Estimated by a model fitted to DFT

crystal  symmetry  case  theory  remark  result
4H-SiC  P63mc  beryllium in place of one silicon atom next to a cadmium atom occupying a silicon site  estimated HSE06  -  complex binding energy for total charge -1 0.63 eV
SiGe, ordered as zinc blende (the real alloy is random)  -  nearest-neighbor pair of a Fe interstitial and a missing Si atom  ML-HSE06  -  energy lowering upon pairing, v_Si(-1) + Fe_i(+1) → v_Si–Fe_i(0) 1.36 eV
AlAs  F-43m  diffusing Ni interstitials, q = +2, zinc-blende  ML-HSE06  -  migration barrier 0.76 eV
ZrO2  P21/c  Na on interstitial sites [+1], monoclinic  surrogate r2SCAN  -  migration barrier 2.32 eV
diamond cubic Si  Fd-3m  nearest-neighbor pair of a Li interstitial and Te in place of one Si atom  ML-predicted HSE06  -  binding energy (positive if they attract) (Fermi level at the valence band's top) -0.74 eV
cubic diamond (C)  -  Ge-on-C substitution and Ru occupying one C site side by side  surrogate HSE06  -  stabilization energy of the pair in Ge_C(0) + Ru_C(+1) → Ge_C–Ru_C(+1) -0.52 eV
Al2O3  C2/m  vacancy-mediated Ba diffusion, θ-phase, on Al's site, paired with a vacancy of Al, charge -4  ML-r2SCAN  -  energy barrier for diffusion (excluding formation) 3.01 eV
tetragonal SrTiO3  I4/mcm  complex of an empty Sr lattice site and a single Ge atom replacing Ti at nearest-neighbour separation  ML-predicted HSE06  shallow levels aren't counted  E(0/-2) − E_VBM 0.66 eV